{"compound": "film of GeSe(100) [Pnma] on Ba2SnO4(001) [I4/mmm]", "method": "ML-r2SCAN+rVV10 with HSE06 band edges", "VBO (GeSe relative to Ba2SnO4) [eV]": 2.18}
{"compound": "MnSnO3", "space_group": "C2, #5", "method": "ML-r2SCAN+U and HSE06", "static dielectric constant κ": 12.1}
{"compound": "Sr2P7Br", "space_group": "P213", "system": "interstitial H", "method": "an ML model of the study of a defect (r2SCAN, against HSE06's band edges)", "remark": "further charges may be stable", "defect formation energy at mid-gap under the most favorable growth conditions [eV]": 1.40}
{"compound": "Zr0.77La0.23OxNy glass (N/(N+O) = 0.5)", "method": "ML-r2SCAN+rVV10", "remark": "a learned potential made the glass", "mass density [g/cm³]": 5.69}